Surrogate-model predictions

## I4/mcm Mo5Si3(100) on Pm-3m BaMoO3(110)
ML-r2SCAN+rVV10 results
work of separation W_sep: 2.1 J/m²

## Chevrel-phase Mo3Te4(10-11)/rhombohedral CuInO2(01-12) interface
ML-r2SCAN+rVV10 results
remark: this method failed a lab check: work of separation
work of separation W_sep: 0.5 J/m²

## cubic SrPd2(111)/rhombohedral In6WO12(0001) interface
ML-r2SCAN+rVV10 results
remark: this method failed a lab check: work of separation
work of separation W_sep: 1.4 J/m²

## cubic PtSn2(111)/rhombohedral Ti8C5(0001) interface
ML-r2SCAN+rVV10 results
work of separation W_sep: 3 J/m²

## Pm-3m YPd3(110) on P63/mmc Cr2AlC(10-10)
ML-r2SCAN+rVV10 results
work of separation W_sep: 2.6 J/m²

## orthorhombic Ti6Ge5(010)/rhombohedral RbTmO2(10-14) interface
ML-r2SCAN+rVV10 results
remark: this method failed a lab check: work of separation
work of separation W_sep: 1.4 J/m²

## Rh(001) deposited on TiAl-ended Ti3AlN(001)
ML-r2SCAN+rVV10 results
remark: this method has passed no lab check, and failed one on pairs that react
work of separation W_sep: 5.1 J/m²

## Ce(001) deposited on TiSi(210)
ML-r2SCAN+rVV10 results
remark: this method has passed no lab check, and failed one on pairs that react
work of separation W_sep: 2.4 J/m²

## Ag(111) on B-ended MgB2(10−14) (aluminium diboride structure)
ML-r2SCAN+rVV10 results
remark: this method has passed no lab check, and failed one on pairs that react
work of separation W_sep: 1.8 J/m²

## hexagonal Ti2InN(10-10)/cubic ScPdSb(110) interface
ML-r2SCAN+rVV10 results
remark: this method failed a lab check: work of separation
work of separation W_sep: 1.4 J/m²

## Fm-3m Co2MnAl(110) on I4/mmm MoSi2(110)
ML-r2SCAN+rVV10 results
work of separation W_sep: 4 J/m²

## cubic Ge(110)/tetragonal SrTiN2(001) interface
ML-r2SCAN+rVV10 results
work of separation W_sep: 0.8 J/m²

## F-43m SiGe(110) on Fddd Ag2SO4(011)
ML-r2SCAN+rVV10 results
work of separation W_sep: 1.6 J/m²

## P6222 TaGe2(10-10) on R-3m MgCN2(01-12)
ML-r2SCAN+rVV10 results
remark: this method failed a lab check: work of separation
work of separation W_sep: 1.2 J/m²

## chalcopyrite CuBS2(101)/cubic MgTe2(100) interface
ML-r2SCAN+rVV10 results
work of separation W_sep: 0.7 J/m²

## cubic NbN(100)/cubic Nb3Sn(110) interface
ML-r2SCAN+rVV10 results
work of separation W_sep: 3.5 J/m²

## cubic Laves phase HfMo2(110)/β-Ta2N(10-10) interface
ML-r2SCAN+rVV10 results
work of separation W_sep: 4.6 J/m²

## R-3c InF3(10-14) on F-43m CuCl(110)
ML-r2SCAN+rVV10 results
work of separation W_sep: 0.7 J/m²

## P-1 Mg2V2O7(010) on P63mc KSnAs(10-10)
ML-r2SCAN+rVV10 results
work of separation W_sep: 0.6 J/m²

## P63/mmc Mo2GaC(0001) on P-3m1 MgCl2(0001)
ML-r2SCAN+rVV10 results
remark: this method failed a lab check: work of separation
work of separation W_sep: 0.4 J/m²

## cubic ScSb(100)/rhombohedral InSe(0001) interface
ML-r2SCAN+rVV10 results
remark: this method failed a lab check: work of separation
work of separation W_sep: 0.2 J/m²

## orthorhombic perovskite YScO3(001)/tetragonal Ga2AsP(112) [zincblende (110)] interface
ML-r2SCAN+rVV10 results
work of separation W_sep: 1.6 J/m²

## wolframite-type ZnWO4(110)/antifluorite K2Te(111) interface
ML-r2SCAN+rVV10 results
work of separation W_sep: 0.5 J/m²

## Fm-3m Rh(110) on Pm-3m SrTiO3(100)
ML-r2SCAN+rVV10 results
remark: this method failed a lab check: work of separation
work of separation W_sep: 1.9 J/m²

## P4/nmm TaMoN(001) on Fd-3m Si(100)
ML-r2SCAN+rVV10 results
remark: this method failed a lab check: work of separation
work of separation W_sep: 1.6 J/m²

## Cu3Au-type NbIr3(100)/trigonal CaCd2P2(10-11) interface
ML-r2SCAN+rVV10 results
remark: this method failed a lab check: work of separation
work of separation W_sep: 2.8 J/m²

## Ti(0001) deposited on YB-ended YB2(11−21)
ML-r2SCAN+rVV10 results
remark: this method has passed no lab check, and failed one on pairs that react
work of separation W_sep: 4 J/m²

## P63/mmc Pt2Si3(0001) on P21/m NbSe3(10-1)
ML-r2SCAN+rVV10 results
work of separation W_sep: 0.7 J/m²

## C49 ZrSi2(010)/chalcopyrite CaGeN2(100) interface
ML-r2SCAN+rVV10 results
remark: this method failed a lab check: work of separation
work of separation W_sep: 2.9 J/m²

## R-3m Ba2NF(0001) on Fm-3m Rb2PtCl6(111)
ML-r2SCAN+rVV10 results
work of separation W_sep: 0.6 J/m²

## Ni(001) deposited on rock salt-type TaN(110)
ML-r2SCAN+rVV10 results
remark: this method has passed no lab check, and failed one on pairs that react
work of separation W_sep: 4 J/m²

## tetragonal WSi2(001)/hexagonal CuS(0001) interface
ML-r2SCAN+rVV10 results
work of separation W_sep: 2.2 J/m²